# Machine-learning estimates for real and hypothetical materials (not calculations)

ML-r2SCAN with HSE06's shift run on amorphous 91.9SiO₂·4.9Ta₂O₅·3.2P₂O₅ (remark: a learned potential made the glass; this method failed a lab check) finished: estimated band gap energy by the Tauc method = 5.93 eV
ML-r2SCAN+rVV10 run on Sc2SeSF2 [P21/m] finished: compression modulus = 78 GPa
ML-r2SCAN run on amorphous Fe92B8 (remark: a learned potential made the glass) finished: formation energy per atom = 0.10 eV/atom
ML-r2SCAN+rVV10 run on ML α-In2Se3 (tetrahedral In down) in contact with AuAl2(111) finished: work of separation without relaxation = 0.49 J/m^2
ML-r2SCAN+rVV10 run on monolayer BiOCl on Ru(0001) finished: work of separation without relaxation = 0.58 J/m^2
ML-r2SCAN+rVV10 run on (101) Cs2Cu2ThTe4 surface [C2/m] finished: ionization potential (IP) = 3.84 eV
ML-r2SCAN run on VB on top of β-Ga2O3(001) finished: energy per unit interface area = 1.91 J/m^2
ML-r2SCAN run on CdZn3Se4 [I-42m] finished: ε(0) = 9.7
ML-r2SCAN+rVV10 with HSE06 band edges run on Bi2O2Te(112) on a MgTe(10-10) substrate finished: valence band step from MgTe to Bi2O2Te = 0.43 eV
ML-r2SCAN run on Cu6Si [P63/m] finished: heat of formation = -0.02 eV/atom
ML-HSE06 run on PbV2O(NO4)2 [Pnma], (001) surface, from the bulk band edges finished: ionization potential (IP) = 8.45 eV
ML-r2SCAN run on SnTa2O6 [R3m] finished: heat of formation = -2.68 eV/atom
ML-r2SCAN run on (110) Y3Mg2In4 surface [I4/m] finished: γ_surf = 1.02 J/m^2
ML-r2SCAN run on CuMn4CoSiAs2 [P4/mmm] finished: heat of formation = -0.26 eV/atom
ML-r2SCAN run on (001) Zr4Ni3Rh surface [Pmm2] finished: vacuum work function = 3.59 eV
ML-r2SCAN+D3 run on a-Se0.85Si0.09As0.06 (remark: a learned potential made the glass) finished: formation energy per atom = -0.05 eV/atom